Surrogate-model predictions

| Formula | Symmetry | Case | Functional | Remark | Result |
|---|---|---|---|---|---|
| 4H-SiC | - | complex of a Pt_C substitution and a sodium atom at an interstitial site | ML-estimated HSE06 | shallow levels aren't counted | position of the +3/+2 level above the VBM 0.29 eV |
| monoclinic HfO2 | P21/c | one Cd atom in place of a host Hf atom paired with one Na atom in place of a host Hf atom at nearest-neighbour distance | surrogate HSE06 | shallow levels aren't counted | (-3/-5) level measured from the valence band maximum 2.42 eV |